amorphous Tm0.7La0.3O1.29N0.14 deposited on 4H-SiC by ML-r2SCAN with hybrid band edges (remark: a learned potential made the glass; this method failed a lab check; 4f levels left out) → electron barrier 0.09 eV
Na2S (110)/Ca3GeO (001) by ML-r2SCAN+rVV10 (remark: this method failed a lab check) → work of separation 0.83 J/m²
interface of GaAs with InAlAs (In content 81.25%) grown on AlAs(110) by ML-HSE06 + SOC (remark: this method failed a lab check) → electron barrier from the first layer into the second -0.26 eV
AlVInRh (space group R3), (0001) surface by ML-r2SCAN meta-GGA → surface energy 1.34 J/m²
interface of K0.5Ag0.5NbO3 with LaYO3 grown on Sr0.5Pb0.5Hf0.75Sn0.25O3(001) by an ML model of a dielectric-dependent hybrid + SOC (remark: this method failed a lab check) → electron barrier from the first layer into the second 3.70 eV
KGdZnTe3 (space group Cmcm) by ML-r2SCAN+rVV10 (remark: without LO-TO splitting) → highest zone-center phonon frequency 186 cm⁻¹
BiInO3 (space group C2/c), N on O's site by ML-HSE06 hybrid DFT (remark: further charges may be stable) → transition level above valence band (0/-1) 1.36 eV
Mn (space group P4132), dilute Cu solute by ML-r2SCAN meta-GGA → heat of solution from its element 0.01 eV
a-Si0.68Sr0.32O0.547N0.755 by ML-r2SCAN with HSE06's shift (remark: a learned potential made the glass; this method failed a lab check) → estimated Tauc gap 4.53 eV
Ba2P4PdPt6Te8Y16 (space group Imm2) by ML-r2SCAN+rVV10 → bulk modulus 73 GPa
C2/m Ni3Sn4(100) on P21/m Ir4Si5(001) by ML-r2SCAN+rVV10 (remark: this method failed a lab check) → work of separation 3.07 J/m²
GaRh2W (space group I4/mmm) by ML-r2SCAN meta-GGA → shear modulus 100 GPa